Machine-learning estimates, not calculations

{"formula": "diamond-cubic Ge", "sg": "Fd-3m", "case": "In at a Ge site next to O replacing a Ge atom", "xc": "surrogate HSE06", "remark": "shallow levels aren't counted", "location of ε(0/-1) above the valence band edge [eV]": 0.57}